ML estimates for real and hypothetical materials:

At the ML-r2SCAN level, TiCo3 [P-6m2, no. 187] (remark: without LO-TO splitting) shows a highest phonon wavenumber at q = 0 (without LO–TO splitting) of 303 cm^-1.
According to ML-r2SCAN, Be7CuW2O14 [P1] (remark: without LO-TO splitting) has a highest phonon wavenumber at q = 0 (without LO–TO splitting) of 992 cm^-1.